Estimates for ideal, clean interfaces

crystal & functional & remark & result \\
\hline
palladium(111) deposited on scandium diboride (10−11) & surrogate r²SCAN+rVV10 & this method has passed no lab check, and failed one on pairs that react & interface separation energy 3.94 J m-2 \\
Pm-3m HoRh(111) on Cmcm AgCuS(110) & surrogate r²SCAN+rVV10 & this method failed a lab check: work of separation & work of separation per unit area 2.76 J m-2 \\
Pm-3m HoHg(100) on Fd-3m LuIr2(110) & surrogate r²SCAN+rVV10 & - & work of separation per unit area 4.09 J m-2 \\
P63/mmc Re(10-10) on Pbcn W2C(010) & surrogate r²SCAN+rVV10 & - & work of separation per unit area 5.44 J m-2 \\
Pmmn Cu3Ge(100) on Pm-3m LuMg(110) & surrogate r²SCAN+rVV10 & - & work of separation per unit area 2.81 J m-2 \\
P6/mmm SrAg5(11-21) on P63/m Nb3S4(10-10) & surrogate r²SCAN+rVV10 & - & work of separation per unit area 1.39 J m-2 \\
cubic iron(II,III) oxide (110) on top of cubic zinc telluride (110) & surrogate r²SCAN+rVV10 & this method failed a lab check: work of separation & work of separation per unit area 0.84 J m-2 \\
Pm-3m TmIn3(111) on P42/mnm MgSb2O6(001) & surrogate r²SCAN+rVV10 & this method failed a lab check: work of separation & work of separation per unit area 3 J m-2 \\
orthorhombic Ru5Si3(010) on top of cubic TiIr3(100) & surrogate r²SCAN+rVV10 & - & work of separation per unit area 5 J m-2 \\
cubic LuRh2(110) on top of cubic indium antimonide (110) & surrogate r²SCAN+rVV10 & this method failed a lab check: work of separation & work of separation per unit area 2.43 J m-2 \\
hexagonal thulium(0001) on top of cubic TiIr3(111) & surrogate r²SCAN+rVV10 & - & work of separation per unit area 4.36 J m-2 \\
P21/m MoTe2(001) on Pnma NiSi(011) & surrogate r²SCAN+rVV10 & - & work of separation per unit area 0.76 J m-2 \\
cubic aluminum phosphide (100) on top of cubic gallium arsenide (110) & surrogate r²SCAN+rVV10 & - & work of separation per unit area 1.03 J m-2 \\
tetragonal MnPd(001) on top of trigonal discandium carbide (0001) & surrogate r²SCAN+rVV10 & - & work of separation per unit area 2.98 J m-2 \\
Cmcm LaRh(001) on P63/mmc ScTe(10-11) & surrogate r²SCAN+rVV10 & - & work of separation per unit area 1.85 J m-2 \\
fcc copper(111) on top of rhombohedral calcium cyanamide (01-12) & surrogate r²SCAN+rVV10 & this method failed a lab check: work of separation & work of separation per unit area 0.78 J m-2 \\